LaCuBSe3 [P21] / ML-hybrid DFT (HSE06) / ion-clamped dielectric constant: 6.95
a-Ge23Sb36Te41 / ML-r2SCAN+rVV10 (remark: a learned potential made the glass) / E-modulus: 27.1 GPa
C2H7N4SBr [P-1] / ML-r2SCAN+rVV10 / m_e*: 4.5 m₀
Ba2Ti9Te6O39 [Pbcn] / ML-DFT (r2SCAN) / effective mass of a hole (m*_h): 7.0 m₀